Rough figures, taken from calculations and perturbed at random.

The segregation energy per defect for a (10$\bar{1}$2) grain boundary in ruthenium where C occupies void 3 and S replaces the host atom at the compressed site, according to approximate HSE06 (Ansatz, on a learned potential's structure, mesh ang: 24), is -0.63 eV.
[approximate DFT-HSE06] The binding energy (positive if they attract) (between neutral defects) for B on Ga's site next to C on Ga's site in wurtzite GaN (P63mc) is about 0.5 eV.
The approximate DFT-r2SCAN functional places the transition level above valence band (+1/0) for Sr incorporated on the Hf sublattice (Sr$_{Hf}$) in HfO$_2$ (Pca2$_1$) (remark: the host may rearrange around Sr_Hf(+1)) at 0.34 eV.
Entry for Ar hopping between interstitial positions in GaSb (q = 0): approximate DFT-r2SCAN migration barrier (in all three dimensions) = about 1.5 eV.
If approximate r²SCAN (VASP, relaxed) is used for Se for Si in the film (site 20, with 6 Ti and 1 Si as neighbours) at a contact of amorphous Ti0.50(Si,Ge)0.50 on Si0.5Ge0.5, wide sample 9, the resulting shift of the electron barrier is 0.1 eV.
If you need the metastable transition level above valence band (0/-1) for Si incorporated on the Al sublattice neighboring Ca incorporated on the Al sublattice (Si$_{Al}$–Ca$_{Al}$) in corundum (Al$_2$O$_3$), approximate DFT-HSE06 gives about 8.35 eV.
The table lists the approximate r²SCAN (VASP, unrelaxed, k points: 4, spin orbit: False) shift of the electron barrier for silicon contacted by amorphous Ni$_{0.50}$Si$_{0.50}$ (sample 4) with Sb in place of Si at site 3 of plane 3 (4 neighboring Si atoms) as about -0.86 eV.
